Estimated by a model fitted to DFT

Im-3m Ta(110) on P2/c Lu2WO6(001) was studied in estimated r2SCAN+rVV10 (remark: this method failed a lab check: work of separation), where its work of separation equals 2.82 J/m².

Within estimated r2SCAN+rVV10, NbSb2 (10-1) covered by tetragonal YSi2 (101) is found to have a work of separation of 1.54 J/m².

Within estimated r2SCAN+rVV10, rhombohedral MoS2 (0001) covered by ZnAl2O4 (111) is found to have a work of separation of 1.01 J/m².

NbO (100) covered by CuAu (001) was studied in estimated r2SCAN+rVV10, where its work of separation equals 3.82 J/m².

Fm-3m Pd(100) on R-3m KPrS2(0001) was studied in estimated r2SCAN+rVV10 (remark: this method failed a lab check: work of separation), where its work of separation equals 0.56 J/m².

LaB6 (111) covered by NdMg2 (111) was studied in estimated r2SCAN+rVV10, where its work of separation equals 2.26 J/m².

HfO2 (001) (Pbca) covered by YNi2 (100) was studied in estimated r2SCAN+rVV10 (remark: this method failed a lab check: work of separation), where its work of separation equals 2.43 J/m².

Within estimated r2SCAN+rVV10, WSi2 (110) covered by HfMo2 (111) is found to have a work of separation of 4.89 J/m².

CdSiAs2 (101) covered by orthorhombic BaTiO3 (100) was studied in estimated r2SCAN+rVV10, where its work of separation equals 0.47 J/m².

YScO3 (100) covered by RuO2 (100) was studied in estimated r2SCAN+rVV10 (remark: this method failed a lab check: work of separation), where its work of separation equals 2.09 J/m².

Al(111) on Sc2Si2O7(110) (thortveitite structure) was studied in estimated r2SCAN+rVV10 (remark: this method failed a lab check: a work of adhesion's change between two substrates), where its work of separation equals 0.74 J/m².

NaTmS2 (10-14) covered by InP (110) was studied in estimated r2SCAN+rVV10, where its work of separation equals 0.56 J/m².

Within estimated r2SCAN+rVV10, La2O2S (0001) covered by Mo3Ga (111) (remark: this method failed a lab check: work of separation) is found to have a work of separation of 2.53 J/m².

Within estimated r2SCAN+rVV10, KAuO2 (010) covered by CrO2 (110) (remark: this method failed a lab check: work of separation) is found to have a work of separation of 0.69 J/m².

Within estimated r2SCAN+rVV10, Ni3B (010) covered by ScAl3 (111) is found to have a work of separation of 4.61 J/m².

Within estimated r2SCAN+rVV10, P42/mnm MoO2(001) on P4/nmm HfSiS(001) is found to have a work of separation of 1.66 J/m².

ZrSi2 (010) covered by MgAu (100) was studied in estimated r2SCAN+rVV10, where its work of separation equals 2.39 J/m².

Within estimated r2SCAN+rVV10, V8N (110) covered by LaRh (010) is found to have a work of separation of 2.69 J/m².

Within estimated r2SCAN+rVV10, Pd3Te2 (010) covered by LaCd (110) is found to have a work of separation of 2.4 J/m².

Within estimated r2SCAN+rVV10, KNO3 (11-20) covered by SrMg2Sb2 (0001) is found to have a work of separation of 0.57 J/m².

Within estimated r2SCAN+rVV10, LaPd3 (110) covered by K (110) is found to have a work of separation of 1.31 J/m².

Within estimated r2SCAN+rVV10, Cu3VS4 (110) covered by CdTe (110) is found to have a work of separation of 0.52 J/m².

P4/nmm SnO(001) on Fm-3m PbS(100) was studied in estimated r2SCAN+rVV10, where its work of separation equals 0.32 J/m².

Fm-3m ErSb(100) on P4/mmm NbRu(110) was studied in estimated r2SCAN+rVV10, where its work of separation equals 2.6 J/m².

Si (100) covered by ZrH2 (112) was studied in estimated r2SCAN+rVV10 (remark: this method failed a lab check: work of separation), where its work of separation equals 2 J/m².

Within estimated r2SCAN+rVV10, KN3 (100) covered by rhombohedral InSe (0001) is found to have a work of separation of 0.22 J/m².

Within estimated r2SCAN+rVV10, I4/mmm Ca4Sb2O(001) on Pnma BaCl2(100) is found to have a work of separation of 0.59 J/m².

Within estimated r2SCAN+rVV10, HfC (110) (rock salt type) covered by Ag (111) (remark: this method has passed no lab check, and failed one on pairs that react) is found to have a work of separation of 2.66 J/m².

YB2 (11-20) covered by TaSe3 (001) was studied in estimated r2SCAN+rVV10, where its work of separation equals 1.63 J/m².

Within estimated r2SCAN+rVV10, TiS2 (0001) covered by Ag (100) (remark: this method failed a lab check: work of separation) is found to have a work of separation of 1.23 J/m².

Within estimated r2SCAN+rVV10, Au (100) covered by Ru (10-11) is found to have a work of separation of 3.52 J/m².

ferroelectric orthorhombic HfO2 (110) covered by YZn (100) was studied in estimated r2SCAN+rVV10 (remark: this method failed a lab check: work of separation), where its work of separation equals 2.06 J/m².